Estimates, from a fitted model

# ML-estimated thermal conductivity [W/(m K)]; ML-estimated Debye temperature [K]
Sr0.9Cd0.1Se: 2.33, 240
Cd0.05Hg0.95Se: 0.96, 150
GeTe5: 3.38, 150
NaSrAlI6: 0.481, 120
SrLiBiO3: 1.31, 270
BaSiAs2: 2.74, 230
Eu2Ga3Si5N11: 7.8, 590
La2CoIr0.85Ti0.15O6: 2.47, 330